Machine-learning estimates, not calculations

Q: What does ML-predicted HSE06 give for the Ag_Si-Zn_Si complex in diamond cubic Si (remark: shallow levels aren't counted)?
A: The thermodynamic +1/0 level above the valence band is 0.09 eV.

Task: estimate the ML-HSE06 result for the Au_C-Ni_i complex in 4H-SiC (P63mc).
Answer: defect-pair binding energy for Au_C(+1) + Ni_i(+1) → Au_C–Ni_i(+2) 0.66 eV

Task: estimate the ML-predicted HSE06 result for C on Ga's site next to Te on N's site in wurtzite GaN (remark: shallow levels aren't counted).
Answer: transition level for +1/0 relative to the VBM 3.07 eV

Q: What does surrogate HSE06 give for a vacant B site immediately neighbouring substitutional Nb on the B site in h-BN (P63/mmc) (remark: shallow levels aren't counted)?
A: The transition level for -1/-2 relative to the VBM is 4.51 eV.

Task: estimate the ML-estimated HSE06 result for the La-on-Ti substitution immediately neighbouring the Be interstitial in rutile TiO2 (P42/mnm).
Answer: binding energy, neutral complex from neutral partners 2.98 eV

Q: What does ML-estimated HSE06 give for the Nb-on-W substitution adjacent to Sn occupying one W site in 2H-WS2 (remark: shallow levels aren't counted)?
A: The location of ε(-1/-2) above the valence band edge is 0.7 eV.

Q: What does estimated HSE06 give for In migration by the interstitial mechanism in CdTe (F-43m) (zinc-blende, charge +3)?
A: The migration barrier is 1.08 eV.

Q: What does ML-HSE06 give for the Se_O-Se_O complex in monoclinic Ga2O3?
A: The fixed-charge binding energy (q = 0) is 0.13 eV.

Q: What does ML-HSE06 give for interstitial O with F occupying one O site as its nearest neighbour in m-ZrO2?
A: The fixed-charge binding energy for F_O(+1) + O_i(0) → F_O–O_i(+1) is 0.06 eV.

Task: estimate the ML-estimated HSE06 result for Cd on La's site next to I on O's site in A-La2O3 (remark: shallow levels aren't counted).
Answer: +6/+4 ionization level above the VBM 0.3 eV

Q: What does ML-estimated HSE06 give for the Cl_i-Cu_i pair in diamond-cubic Ge (Fd-3m)?
A: The binding energy at E_F = mid-gap is 0.03 eV.

Task: estimate the ML-predicted HSE06 result for Sb occupying one C site immediately neighbouring the H interstitial in C (Fd-3m).
Answer: binding energy (positive if they attract) (Fermi level at the valence band's top) -0.68 eV

Task: estimate the ML-estimated HSE06 result for a single Na interstitial directly beside a vacancy left by a missing O atom in α-quartz SiO2.
Answer: binding energy (positive if they attract) (v_O(0) + Na_i(+1) → v_O–Na_i(+1)) -0.02 eV

Q: What does ML-estimated r2SCAN give for Au interstitial in charge state +1 in zinc-blende GaP?
A: The energy barrier for diffusion (excluding formation) is 0.53 eV.

Q: What does ML-predicted r2SCAN give for interstitial Sr diffusion in Al2O3 (C2/m) (θ-phase, charge +2)?
A: The migration barrier is 1.09 eV.

Q: What does ML-estimated HSE06 give for Li on Ga's site next to interstitial Cl in zinc-blende GaAs?
A: The charge-conserving binding energy for Li_Ga(0) + Cl_i(+1) → Li_Ga–Cl_i(+1) is 1.25 eV.